Estimates for ideal, clean interfaces

Crystal & Theory & Remark & Interfacial cleavage energy [J/m^2] \\
\hline
Mo(110) bonded to N-terminated ε-Fe2N-structured Ta$_2$N($\bar{1}$2$\bar{1}$1) & ML-r²SCAN+rVV10 & this method has passed no lab check, and failed one on pairs that react & 4.35 \\